# Machine-learning estimates for known or invented materials (not calculations)

Cu6Zn2Al in Cmmm, orthorhombic | ML-PBEsol | bulk elastic modulus 146 GPa
Pt (110)/phosphorene monolayer contact | ML-r²SCAN+rVV10 | ideal work of separation (unrelaxed) 3.7 J/m^2
EuMgPd3Se3S4 in P2_1/c, monoclinic | ML-HSE06 with spin-orbit coupling | predicted band gap Eg 0.3 eV
Ti2TaRh3 in P2/m, monoclinic | ML-r²SCAN | plasma frequency 3.9 eV